These calculated values have been blurred a little, so none is exact

According to approximate HSE06, the V_Hf-V_O pair in HfO2 (Pca21) (remark: v_Hf–v_O(-4) may not be converged; v_Hf(-4) may not be converged; v_Hf can rearrange into a lower defect) has an energy released by the reaction v_Hf(-4) + v_O(0) → v_Hf–v_O(-4) of -0.32 eV.
At the approximate HSE06 level, B on Si's site next to B on Si's site in zircon-type HfSiO4 (remark: the host may rearrange around B_Si–B_Si(+1); a lower state of B_Si–B_Si(+1) may be missing) shows a binding energy (positive if they attract) (B_Si(0) + B_Si(+1) → B_Si–B_Si(+1)) of 1.98 eV.
According to approximate HSE06, the nearest-neighbour configuration of the S-on-As substitution and Be occupying one Ga site in zinc-blende GaAs (F-43m) has a binding energy of the 0 complex of 0.67 eV.
According to approximate HSE06, one N atom in an interstitial position directly beside the B_Ga substitutional defect in wurtzite GaN has a fixed-charge binding energy for B_Ga(0) + N_i(+2) → B_Ga–N_i(+2) of 1.57 eV.
According to approximate HSE06, a vacancy of O next to a vacancy of O in sinoite (Si2N2O) has a charge-conserving binding energy for v_O(-1) + v_O(-1) → v_O–v_O(-2) of 0.61 eV.
At the approximate HSE06 level, Ge on the Al sublattice in the first coordination shell of one N atom in an interstitial position in wurtzite AlN (P63mc) shows a stabilization energy of the pair in Ge_Al(+1) + N_i(+1) → Ge_Al–N_i(+2) of -0.63 eV.
At the approximate HSE06 level, a complex of carbon on the oxygen site and a germanium atom occupying a zirconium site in monoclinic ZrO2 shows a binding energy of the pair in charge state -2 of 1.28 eV.
At the approximate HSE06 level, Sn on Si's site next to interstitial O in α-quartz SiO2 (P3221) shows an energy gain upon Sn_Si(0) + O_i(0) → Sn_Si–O_i(0) of 0.1 eV.
According to approximate HSE06, an extra, interstitial N atom next to an O atom at an interstitial site in diamond cubic Si (Fd-3m) has a E_B (neutral) of 1.47 eV.
At the approximate HSE06 level, a complex of the Li-on-Mg substitution and Na at a site normally held by Mg at nearest-neighbour separation in rock-salt MgO shows a binding energy (positive if they attract) (Fermi level at the conduction band's bottom) of -0.76 eV.
According to approximate HSE06, the As_Ge-Sb_Ge complex in germanium has an energy released by the reaction As_Ge(+1) + Sb_Ge(+1) → As_Ge–Sb_Ge(+2) of -0.36 eV.
According to approximate HSE06, the first-neighbour pair formed by C on the Si sublattice and one N atom in place of a host C atom in 4H-SiC has an energy lowering upon pairing, C_Si(0) + N_C(+1) → C_Si–N_C(+1) of -0.14 eV.
At the approximate HSE06 level, Mg on Sc's site next to Zr on Sc's site in bixbyite Sc2O3 shows a charge-conserving binding energy for Mg_Sc(0) + Zr_Sc(+1) → Mg_Sc–Zr_Sc(+1) of 0.02 eV.
At the approximate HSE06 level, N on the O site beside a F_O substitution in beta-Ga2O3 (C2/m) shows a binding energy (Fermi level at the conduction band's bottom) of 0.75 eV.
According to approximate HSE06, a complex of F on the O sublattice and an extra H atom between lattice sites at nearest-neighbour separation in InGaZnO4 (P2/m) (an ordered alloy) has a binding energy at E_F = mid-gap of -0.07 eV.
According to approximate HSE06, the nearest-neighbour configuration of the O monovacancy and the V_O defect in HfZrO4 (Pc) (an ordered alloy) has a binding energy (positive if they attract) (Fermi level at mid-gap) of -0.12 eV.